Machine-learning estimates, not calculations

{"compound": "rhombohedral LaCuO2 (01-12) covered by cubic TaN (100)", "method": "ML-estimated r2SCAN+rVV10", "remark": "this method failed a lab check: work of separation", "W_sep [J/m^2]": 1.4}
{"compound": "orthorhombic BaPd (010) covered by cubic TaC (100)", "method": "ML-estimated r2SCAN+rVV10", "W_sep [J/m^2]": 1.1}